CoY (P6/mmm, hexagonal)
functional: ML-r²SCAN
remark: without LO-TO splitting
highest optical phonon frequency at Γ: 221 cm-1

GeSeO4 (Pnma, orthorhombic)
functional: ML-HSE
remark: without LO-TO splitting
highest optical phonon frequency at Γ: 959 cm-1

Ca2ZrS4 (Iba2)
functional: ML-r²SCAN
remark: without LO-TO splitting
highest optical phonon frequency at Γ: 353 cm-1

KAl(PO4)F (C2/c, monoclinic)
functional: ML-r²SCAN
remark: without LO-TO splitting
highest optical phonon frequency at Γ: 1137 cm-1

C30H34O2 (P-1, triclinic)
functional: ML-r²SCAN
remark: without LO-TO splitting
highest optical phonon frequency at Γ: 3176 cm-1

Fr2Ca2Bi4O9 (Pbca, orthorhombic)
functional: ML-HSE
remark: without LO-TO splitting
highest optical phonon frequency at Γ: 689 cm-1

SrHgSnS4 (Ama2, orthorhombic)
functional: ML-r²SCAN+rVV10
remark: without LO-TO splitting
highest optical phonon frequency at Γ: 383 cm-1

Ra3Au3O (C2/m, monoclinic)
functional: ML-r²SCAN
remark: without LO-TO splitting
highest optical phonon frequency at Γ: 275 cm-1

Al2HgBi2Te5Se2 (P21)
functional: ML-r²SCAN+rVV10
remark: without LO-TO splitting
highest optical phonon frequency at Γ: 389 cm-1

Ba3LaRhO6 (R-3c)
functional: ML-r²SCAN
remark: without LO-TO splitting
highest optical phonon frequency at Γ: 523 cm-1

tungsten(IV) telluride (P6_3/mmc, hexagonal)
functional: ML-HSE06+D3
remark: without LO-TO splitting
highest optical phonon frequency at Γ: 258 cm-1

CaMnO3 (P6322)
functional: ML-r²SCAN
remark: without LO-TO splitting
highest optical phonon frequency at Γ: 709 cm-1

Zr2Zn3 (Cmcm)
functional: ML-r²SCAN
remark: without LO-TO splitting
highest optical phonon frequency at Γ: 247 cm-1

Cs2BaH4 (P2/m, monoclinic)
functional: ML-r²SCAN
remark: without LO-TO splitting
highest optical phonon frequency at Γ: 994 cm-1

Mg30CdFeO32 (P4/mmm, tetragonal)
functional: ML-r²SCAN+U
remark: without LO-TO splitting
highest optical phonon frequency at Γ: 641 cm-1

YCuSe2 (P3m1, trigonal)
functional: ML-r²SCANh
remark: without LO-TO splitting
highest optical phonon frequency at Γ: 225 cm-1

AgIn4GaSe8 (R3, rhombohedral)
functional: ML-r²SCAN+rVV10
remark: without LO-TO splitting
highest optical phonon frequency at Γ: 252 cm-1

ordered Mg0.25Zn0.75Te (I-42m, tetragonal)
functional: ML-r²SCAN
remark: without LO-TO splitting
highest optical phonon frequency at Γ: 260 cm-1

CaYTiAgSe4 (R-3m, rhombohedral)
functional: ML-r²SCAN
remark: without LO-TO splitting
highest optical phonon frequency at Γ: 247 cm-1

CuP15 (P-1, triclinic)
functional: ML-r²SCAN+rVV10
remark: without LO-TO splitting
highest optical phonon frequency at Γ: 486 cm-1

Tl2Zr3SF12 (R-3m)
functional: ML-r²SCAN
remark: without LO-TO splitting
highest optical phonon frequency at Γ: 601 cm-1

Sr3Cu3GeP3F6 (P4/nmm)
functional: ML-r²SCAN
remark: without LO-TO splitting
highest optical phonon frequency at Γ: 463 cm-1

Ca2Al5InO11 (P2_12_12_1, orthorhombic)
functional: ML-r²SCAN
remark: without LO-TO splitting
highest optical phonon frequency at Γ: 877 cm-1

Sr2Pb3O8 (P6_3mc, hexagonal)
functional: ML-r²SCAN
remark: without LO-TO splitting
highest optical phonon frequency at Γ: 560 cm-1

Ge3As8S9 (P-3m1, trigonal)
functional: ML-HSE06+D3
remark: without LO-TO splitting
highest optical phonon frequency at Γ: 378 cm-1

Sr2NdSbS6 (P2_1/c, monoclinic)
functional: ML-r²SCAN
remark: without LO-TO splitting
highest optical phonon frequency at Γ: 345 cm-1

Fe2MoO6 (P-42_1m, tetragonal)
functional: ML-r²SCAN+U
remark: without LO-TO splitting
highest optical phonon frequency at Γ: 856 cm-1

triberyllium diphosphide (P4_2/nmc, tetragonal)
functional: ML-r²SCAN+rVV10
remark: without LO-TO splitting
highest optical phonon frequency at Γ: 660 cm-1

CrSnF7 (P21)
functional: ML-r²SCAN+U
remark: without LO-TO splitting
highest optical phonon frequency at Γ: 702 cm-1

RbDyHf2Zn2O8 (C2/m, monoclinic)
functional: ML-r²SCAN
remark: without LO-TO splitting
highest optical phonon frequency at Γ: 748 cm-1

CaPr2Te4 (Pnma, orthorhombic)
functional: ML-r²SCAN
remark: without LO-TO splitting
highest optical phonon frequency at Γ: 186 cm-1

LaPd2O6 (P-31m, trigonal)
functional: ML-r²SCAN
remark: without LO-TO splitting
highest optical phonon frequency at Γ: 622 cm-1